Values estimated by a neural network for materials that may not exist (not calculations):

Crystal & Space group & System & Method & Remark & Result \\
\hline
Te$_{0.45}$Ge$_{0.33}$Sb$_{0.22}$ glass & - & - & ML-DFT-r2SCAN & a learned potential made the glass & static relative permittivity ε$_r$ 38.0 \\
trigonal Bi$_3$GaZnTe$_7$ & P$\bar{3}$m1, #164 & vacancy-mediated Zn self-diffusion, ion charge: 2, path: the easiest & ML-HSE06 on a learned potential's paths & - & migration barrier 1.20 eV \\